Output of a DFT surrogate for real and hypothetical materials (not calculations).

tetragonal GaP2Ru5Ta2 [#127] | ML-r²SCAN | reflectance (633 nm): 52.3 %
orthorhombic InSr2Zn5 [#63] | ML-r²SCAN | reflectance (633 nm): 66.5 %
orthorhombic RhSn5Ti6 [#65] | ML-r²SCAN | reflectance (633 nm): 51.1 %
tetragonal C4Hf4Ta [#87] | ML-r²SCAN | reflectance (633 nm): 47.1 %